Estimated by a model fitted to DFT

baddeleyite-type HfO2, vanadium at an interstitial site next to substitutional Ca on the Hf site; surrogate hybrid DFT (HSE06) (remark: shallow levels aren't counted); (2-/1-) thermodynamic transition level above the valence band edge 4.55 eV